Machine-learning estimates (not calculations).

## Sn (100) coating on ZrN (001)
ML-r2SCAN+rVV10 results
remark: this method failed a lab check
work of separation: 1.54 J/m²

## B3Ca4KO9 (No. 40), absolute temperature 300 K
ML-r2SCAN results
isotopically pure lattice thermal conductivity: 1.72 W/(m K)

## Hf3Zr2Sn (Cmmm), neutral Sn vacancy, Sn-rich
ML-r2SCAN results
defect formation energy: 3.74 eV

## AlPt(210) (No. 221)
ML-r2SCAN results
work function: 4.66 eV

## Au3Hf3Ti4 (No. 220)
ML-r2SCAN results
predicted band gap: 0.00 eV

## Sc2AgAu (P4/mmm)
ML-r2SCAN results
energy of formation: -0.57 eV/atom

## Fe14GaTi (No. 65), neutral Fe vacancy defect (Vac_Fe), under iron-rich conditions
ML-r2SCAN results
defect formation energy: 1.61 eV

## NbSi5 (Pmma)
ML-r2SCAN results
energy of formation: -0.07 eV/atom

## AgF6Li2 (No. 14)
ML-HSE06 results
electronic permittivity: 2.89

## Al8C8LaPa (No. 2), La/Al site exchange, charge: 0
ML-r2SCAN results
energy to exchange two nearby atoms: 3.27 eV

## AlLaO6SrTi (No. 99)
ML-r2SCAN and HSE06 results
static permittivity: 34.4

## Be15Ni4Ir15Pt2 (R3m), (11-20) surface
ML-r2SCAN results
work function: 5.05 eV